Output of a DFT surrogate for known or invented materials (not simulated directly).

According to ML-r²SCAN+rVV10, Hf3SnS8 [P-3m1] has a predicted energy gap of 0.86 eV.

According to ML-r2SCAN, Zr3Co on amorphous SiO2 (remark: a learned potential made the glass; this method failed a lab check) has an effective metal work function of 3.56 eV.

According to ML-r2SCAN, Mn3Pt [Fm-3m] has a bulk modulus B0 of 127 GPa.

According to ML-r2SCAN, LuAsO3 [P2_1/m, monoclinic] has a conduction-band effective mass of 0.90 mₑ.

At the ML-r²SCAN+U level, Mg3SrLa2Fe6O16 [P4mm, tetragonal] shows an enthalpy of formation of -2.49 eV per atom.

According to an ML model of the study of adsorption in HSE06+D4 (starting from r²SCAN+rVV10's structures), a (011)-oriented Mg3MnIr8S16 surface [Pmm2, orthorhombic] has a H adsorption energy (HSE06+D4) of -0.65 eV.

According to ML-r2SCAN, CsRuIr2As3 [C2/m] has a predicted energy gap of 0.00 eV.

At the ML-r2SCAN level, Rb2ZrAs2 [P4_2/mcm, tetragonal] shows an ε(0) of 12.7.

According to ML-r²SCAN+rVV10, ScH10CN3 [R-3, rhombohedral] has a mh of 5.5 mₑ.

According to ML-r²SCAN+rVV10, Y8Sb5Se [I-4] has a predicted energy gap of 0.00 eV.

According to ML-r2SCAN, a (001)-oriented Ti4WC5 surface [I4/m, tetragonal] has a r²SCAN adsorption energy of H of -0.20 eV.

According to ML-HSE06 with spin-orbit coupling where it matters, averaged at 300 K, ZnGa2P2S [Pmn2_1, orthorhombic] (carriers: holes) has a ⟨mh*⟩ (HSE06) of 0.49 mₑ.